Estimates, from a fitted model

Columns: ML-estimated energy of formation [eV/atom]; ML-estimated θ_D [kelvin]; ML-estimated Young modulus [gigapascals]; ML-estimated volume per atom [Å³]; ML-estimated thermal conductivity [W/mK]
Mn7Hf3: -0.21 354 210 14.6 6.9
CClP: 0.25 158 10 24 4.07
Al2B2Mg3O9: -3.2 844 250 9.1 8.0
HfSn3: -0.32 221 90 23 26.0
barium diboride: -0.17 372 110 18.4 15.4
B4.222C0.99N0.01: -0.12 1476 450 7.6 101
sodium hexafluoroplatinate: -2.3 271 43 13.0 1.81
Ba12Zn17O29: -2.3 344 110 15.3 2.61
Y3Ag4 (space group R-3, rhombohedral): -0.33 214 68 23 16.0
Rb2NaYCl6: -2.5 208 27 30 0.95
Tm4Mg2Mn3Si3Ge4: -0.62 344 150 18.1 2.56
Cs4Fe2RuO7: -1.7 223 48 20 1.58
TiS0.891Te0.009: -1.5 539 200 15.4 6.1
CeN2: -1.3 445 220 13.0 10.9
Ga3Pd (space group P42/mnm): -0.40 302 110 16.8 28.1
KNdCl4: -2.6 203 28 28 1.09
Rb5Ga3F14: -3.1 252 39 16.5 1.93
YbScO3: -3.8 496 220 12.0 4.31
Zn3TeMo3Rh2O18: -1.6 338 90 12.6 1.95
LiBr0.77Cl0.23: -1.9 278 42 20 1.39
Sn3Nb5: -0.27 307 170 19.2 7.4
NaCH2BiO5: -1.4 302 54 11.6 0.92
Nb4.14Ni8.86: -0.24 404 220 13.0 51
PrAlH6: -0.33 509 110 9.5 3.94
Na2MgSi: -0.18 367 43 24 2.46
CeCd2: -0.35 181 60 26 12.9
Tb0.02Ho0.98OF: -4.2 401 190 13.1 4.21
CdP: -0.17 257 79 21 2.34
Pd8Sn21: -0.38 228 90 22 23.8
Li2Ca4Si4CN10: -1.3 629 160 12.0 4.44
Ba2MoO5: -2.8 313 90 15.9 1.64
Cs2ZnS2: -1.3 163 25 33 0.82